Estimated by a model fitted to DFT

ML-predicted r²SCAN+rVV10 run on Si3Ge (110) [diamond structure (100)]/BeS (100) stack finished: work of separation = 1 J/m²
ML-predicted r²SCAN+rVV10 run on Pa (110)/CuScO2 (11-20) stack (remark: this method failed a lab check: work of separation) finished: work of separation = 2.9 J/m²
ML-predicted r²SCAN+rVV10 run on Cu (001) coating on MgF2 (101) (rutile type) (remark: this method failed a lab check: a work of adhesion's change between two substrates) finished: work of separation = 0.5 J/m²
ML-predicted r²SCAN+rVV10 run on Fm-3m LaMg3(100) on Im-3m Li(100) finished: work of separation = 1.1 J/m²